This document contains no calculations or measurements, only machine-learned estimates of what each named method would give. Some random noise has been added.

The ML-r2SCAN meta-GGA prediction for the bulk-to-interface transfer energy (dopant energy at the best interface site minus that in the semiconductor) of the Pt interstitial at the junction of W and Si(110) (remark: an idealized interface) is about -2.2 eV.
For the Er (hcp)/Si(111) heterointerface hosting interstitial W (remark: an idealized interface), the dopant segregation energy at the ML-r2SCAN meta-GGA level of theory is -1.3 eV.
Within the ML-r2SCAN meta-GGA approximation, the bulk-to-interface transfer energy (dopant energy at the best interface site minus that in the semiconductor) for substitutional Zn at the interface of YRh$_{2}$ (relaxed from COD 1537870) on Si(001) (remark: an idealized interface) takes the value -2.1 eV.
Within the ML-r2SCAN meta-GGA approximation, the segregation energy (final minus initial energy as the dopant leaves the semiconductor interior for the best interface site) for the S_Si substitutional defect in the interfacial region of CaSi (CrB type)/Si(110) (remark: an idealized interface) takes the value -2.75 eV.
Entry for an extra Sc atom between lattice sites at the plane of contact between Ta$_{2}$Co and Si(001) (remark: an idealized interface): ML-r2SCAN meta-GGA interface segregation energy (lowest-energy interface site minus semiconductor bulk site) = -2.4 eV.
For a substitutional C atom where HfZn$_{2}$ (relaxed from COD 7221109) meets Si(110) (remark: an idealized interface), we find the ML-r2SCAN meta-GGA solute segregation energy (energy with the dopant at its preferred interface site less that with it in the semiconductor) to be -0.9 eV.
Within the ML-r2SCAN meta-GGA approximation, the interface segregation energy for the Rh$_{2}$Ge/Si(001) heterointerface hosting an interstitial H atom (remark: an idealized interface) takes the value -1.28 eV.
In the ML-r2SCAN meta-GGA description of Mg substituting for Si in the interfacial region of BaGe$_{6}$/Si(110) (remark: an idealized interface), the dopant segregation energy (best interface site relative to the semiconductor interior, negative if the interface is preferred) is -2.61 eV.
Estimated interfacial dopant segregation energy for Sb occupying one Ge site at the boundary between Ge(111) and a film of Ag (remark: an idealized interface) (ML-r2SCAN meta-GGA): about -0.8 eV.
According to ML-r2SCAN meta-GGA, the dopant segregation energy for the a-Ta$_{0.7}$Ga$_{0.3}$O$_{2.2}$/Si(001) heterointerface hosting the Ag interstitial (remark: an idealized interface; a learned potential made the glass) equals about -0.69 eV.
For substitutional Be on the Ge site at the buried interface of GdSi (FeB type)-covered Ge(110) (remark: an idealized interface), we find the ML-r2SCAN meta-GGA best-site segregation energy to be -1.0 eV.
The entry for an interface between Zr$_{5}$Si$_{3}$ and Si(111) containing W at an interstitial site (remark: an idealized interface) records the ML-r2SCAN meta-GGA interface segregation energy (lowest-energy interface site minus semiconductor bulk site) as -3.9 eV.
[ML-r2SCAN meta-GGA] The bulk-to-interface transfer energy (dopant energy at the best interface site minus that in the semiconductor) for an extra vanadium atom between lattice sites at the interface of NiGe on SiGe(110) (remark: an idealized interface) is about -1.9 eV.
As for a single Ge atom replacing Si at the interface of Si(111) with an overlayer of NbB (remark: an idealized interface), the best-site segregation energy with ML-r2SCAN meta-GGA comes out at -0.1 eV.
In the ML-r2SCAN meta-GGA description of the Ni_i defect at the plane of contact between VN and Si(110) (remark: an idealized interface), the segregation energy (energy change on moving the dopant from inside the semiconductor to its most stable interface site) is about -0.5 eV.
